ML estimates for materials that may not exist (not first-principles results)

[ML-r²SCAN with hybrid band edges] Si channel with an amorphous Tb2O3 dielectric (remark: a learned potential made the glass; this method failed a lab check; 4f levels left out): electron injection barrier = 1.46 eV
[ML-r²SCAN+rVV10] Pd2TeS3 (C2/m): ΔEf = -0.28 eV/atom
[ML-RPBE] Y4Bi3Se (Cmmm), (221) surface: RPBE-calculated nitrogen adsorption energy ΔE_N* = 0.33 eV
[an ML model of a dielectric-dependent hybrid with spin–orbit coupling] BiAl0.75Sc0.25O3/AgSbO3 on SrTiO3(001) (remark: this method failed a lab check): VBO (first layer − the second layer) = 0.08 eV
[ML-r²SCAN] Mg14CrSb (P-6m2): estimated energy band gap = 0.00 eV
[ML-r²SCAN+rVV10] amorphous Ga31.6Zn10.5O57.9 (remark: a learned potential made the glass): Young's modulus (Y) = 105 GPa
[ML-r²SCAN+rVV10 with HSE06 band edges] SiC (110) [F-43m]/Cu3VSe4 (100) [P-43m] heterojunction: VBO (film − the substrate) = -0.38 eV
[ML-r²SCAN] Zr15OsO32 (P1): effective mass of electrons = 18.4 m0
[ML-r²SCAN and r²SCAN+rVV10] Al4SnSb2Te (I-42m): high-frequency dielectric constant = 10.4
[ML-HSE06] Al2V2O7 (Fd-3m): high-frequency dielectric constant = 5.47
[ML-r²SCAN] C13H12N2O4S2 (P-1): electronic contribution to the dielectric constant from r2SCAN = 3.10
[ML-r²SCAN] Mg13AlTe7S7 (R3), (10-17) surface: surface energy γ = 0.50 J m⁻²
[ML-r²SCAN+rVV10] Cd5Sr3O16 (R-3): estimated energy band gap = 2.15 eV
[ML-r²SCAN+rVV10] InN (10-10) [P63mc]/Cu2HgSiTe4 (001) [I-42m] junction (remark: this method failed a lab check): ideal work of separation = 1.10 J m⁻²
[an ML model of the study of a defect (r²SCAN+rVV10, against HSE06's band edges)] Ba2Cu2S3 (C2/m), H_i defect (remark: further charges may be stable): mid-gap defect formation energy in the most favourable chemical-potential limit = 1.25 eV
[ML-r²SCAN+rVV10] Ca10V6O25 (P-6) (remark: without LO-TO splitting): highest phonon wavenumber at q = 0 (without LO–TO splitting) = 961 1/cm
[ML-r²SCAN] Y4Mg12Ga3Si12Ge (P3): estimated energy band gap = 0.00 eV
[ML-r²SCAN] Si2B11As (Ima2), (0 1 0) surface: surface energy γ = 2.35 J m⁻²
[ML-HSE06] copper selenate (C2/c), Cl_O defect (remark: further charges may be stable): (0/1+) charge transition level above the VBM = 1.59 eV
[an ML model of a learned potential] amorphous Mg74As26 oxide: mass density ρm = 3.36 g/cm³
[ML-r²SCAN] Hg4Se3S (R3m), (01-18) surface: vacuum work function = 5.31 eV
[ML-r²SCAN] BaLaAlCu3Pd3 (Pmmm): G = 27.2 GPa
[ML-r²SCAN] Zr7TiIn8Ag16 (P21/c): plasma frequency = 2.48 eV
[ML-r²SCAN+rVV10] bilayer PdSeS (remark: this method failed a lab check): W_sep = 0.413 J m⁻²
[ML-r²SCAN+rVV10] LiTeS4 (P2/c): bulk modulus B0 = 22.8 GPa
[ML-r²SCAN+rVV10] amorphous Sn25Ga8.8Zn1.4O64.7 (remark: a learned potential made the glass): Young's modulus (Y) = 130 GPa
[ML-r²SCAN] AlN (000-1)/Ta2Co interface: γ_int = 2.68 J m⁻²
[ML-r²SCAN] SrLaS2F (P4/nmm): hole effective mass mp* = 1.82 m0
[ML-r²SCAN+rVV10] BaMg2SnTe4 (P-3), at 300 K: phonon thermal conductivity of the isotopically pure crystal = 0.73 W/mK
[ML-r²SCAN+rVV10] Cu2InGeSe4 (Pmn21): plasma frequency = 2.43 eV
[ML-HSE06 with spin–orbit coupling] Hg0.5625Mg0.4375S0.625Se0.375/GaAs on GaAs(110) (remark: this method failed a lab check): CBO (second layer − the first layer) = 0.70 eV
[ML-r²SCAN] Na3SbO3 (I-43m), Sb_Na + Na_Sb antisite pair, charge: 0: energy required to interchange two atoms on nearby lattice sites = 3.20 eV